A fitted model's guesses:

With ML-r²SCAN+rVV10, we obtain for the ZrN(100)/WSe2 monolayer junction a unrelaxed work of separation of 0.96 J/m².
Calculations on the PdTe2/α-In2Se3 monolayer (tetrahedral In down) junction with ML-r²SCAN+rVV10 yield a unrelaxed work of separation of 0.28 J/m².
With ML-r²SCAN+rVV10, we obtain for the VS2/SnS2 monolayer junction a unrelaxed work of separation of 0.24 J/m².
With ML-r²SCAN+rVV10, we obtain for the RhTe2/SnS2 monolayer junction a unrelaxed work of separation of 0.26 J/m².
Calculations on the Td-MoTe2/Sb2Te3 monolayer junction with ML-r²SCAN+rVV10 yield a unrelaxed work of separation of 0.27 J/m².
Calculations on the Ag(100)/Sb2Te3 monolayer junction with ML-r²SCAN+rVV10 yield a unrelaxed work of separation of 0.85 J/m².
With ML-r²SCAN+rVV10, we obtain for monolayer arsenene on Zn(10-10) a unrelaxed work of separation of 0.41 J/m².
With ML-r²SCAN+rVV10, we obtain for monolayer BiOI on 1T-TaSe2 a unrelaxed work of separation of 0.24 J/m².